CoIrAsO6 (P-31c); ML-r2SCAN+U; spin polarisation at Fermi level 21 %